## InGa2LuO6 (space group C2/c)
ML-r²SCAN results
bulk modulus B_0: 162 GPa

## TiCu2Ge2 (space group P-3m1)
ML-r²SCAN results
bulk modulus B_0: 122 GPa

## Hf3N2 (space group R-3c)
ML-r2SCAN+rVV10 results
bulk modulus B_0: 232 GPa

## Ba2PdMoO6 (space group Fm-3m)
ML-r²SCAN results
bulk modulus B_0: 148 GPa

## SrGe2Al3 (space group Cmcm)
ML-r²SCAN results
bulk modulus B_0: 59 GPa

## Pb3Gd2O6 (space group R-3c)
ML-r²SCAN results
bulk modulus B_0: 48 GPa

## WCr2Ge (space group Fm-3m)
ML-r²SCAN results
bulk modulus B_0: 211 GPa

## NiAlAtO6 (space group P42nm)
ML-r2SCAN+U results
bulk modulus B_0: 180 GPa

## RbAlH4 (space group Pnc2)
ML-r²SCAN results
bulk modulus B_0: 16 GPa

## Ta2RuFe3 (space group R-3m)
ML-r²SCAN results
bulk modulus B_0: 207 GPa

## ordered Ba0.125Ca0.875F2 (space group C2)
ML-r²SCAN results
bulk modulus B_0: 79 GPa

## LiZr2Ag (space group Fm-3m)
ML-r²SCAN results
bulk modulus B_0: 84 GPa